* BeNb4Ga8Ni3 in Pnma: ML-DFT (r2SCAN) resistivity at 300 K 39.4 μΩ cm
* ZnPt3 in Pm-3m: ML-DFT (r2SCAN) resistivity at 300 K 15.2 μΩ cm